Within ML-r2SCAN with HSE06 band edges, a Pd3P/Ga2AsP(001) Schottky junction (remark: this method failed a lab check) is found to have a barrier height ΦBn of 1.2 eV. Within ML-r2SCAN with HSE06 band edges, a NbNi3/Ga2AsP(001) Schottky junction (remark: this method failed a lab check) is found to have a barrier height ΦBn of 1.1 eV.